Surrogate-model predictions

Crystal; Theory; Remark; Work of separation [J/m²]
Fm-3m Co(110) on Pm-3n Mo3Ga(111); surrogate r²SCAN+rVV10; -; 5
C2/m CuAl(11-2) on Pm-3m NdZn(110); surrogate r²SCAN+rVV10; -; 2.53
Fe (100) on top of monoclinic MoO2 (100); surrogate r²SCAN+rVV10; -; 2.63
YMg (110) on top of NaTmS2 (10-14); surrogate r²SCAN+rVV10; this method failed a lab check: work of separation; 1.45
Ir (111)/ThO2 (111) (fluorite structure) stack; surrogate r²SCAN+rVV10; this method failed a lab check: a work of adhesion's change between two substrates; 1.31
Nb2Se (001) on top of CoAl (111); surrogate r²SCAN+rVV10; -; 2.51
Pt (110) on top of TiIr3 (111); surrogate r²SCAN+rVV10; -; 4.42
Ca (111)/AlPO4 (10−12) (berlinite structure) stack; surrogate r²SCAN+rVV10; this method failed a lab check: a work of adhesion's change between two substrates; 1.66
CuZn (110)/WC-terminated W2C (110) (ζ-Fe2N structure) stack; surrogate r²SCAN+rVV10; this method has passed no lab check, and failed one on pairs that react; 3.2
W(110) on ZnF2(100) (rutile structure); surrogate r²SCAN+rVV10; this method has passed no lab check, and failed one on pairs that react; 1.61
Pa-3 CuS2(110) on Fm-3m Rb2Se(110); surrogate r²SCAN+rVV10; this method failed a lab check: work of separation; 0.71
WN (0001) on top of Pt (100); surrogate r²SCAN+rVV10; -; 6.33
LaCuO3 (11-20) on top of FePt (101); surrogate r²SCAN+rVV10; -; 2.46
Ti3AlN (110) on top of NbP (101); surrogate r²SCAN+rVV10; -; 4.54
InAs (110) on top of AgCoO2 (10-10); surrogate r²SCAN+rVV10; -; 0.8
V (110)/ReB2 (11−20) (rhenium diboride structure) stack; surrogate r²SCAN+rVV10; this method has passed no lab check, and failed one on pairs that react; 6.09